A fitted model's guesses for materials that may not exist (not simulated directly).

Within ML-r²SCAN+rVV10, Al3Sc(111)/CuAlO2(01−12) (delafossite structure) (remark: this method failed a lab check) is found to have a work of separation of 1.33 J/m².

Ca2O6PrY (space group P21/c) was studied in ML-HSE06, where its electronic permittivity equals 3.71.

La5Si3 on top of AlGaN2(0001) was studied in ML-r2SCAN, where its interface energy equals 0.45 J/m².

GeHf3Sc2Si2 (space group P1) was studied in ML-r²SCAN+rVV10, where its bulk modulus equals 123 GPa.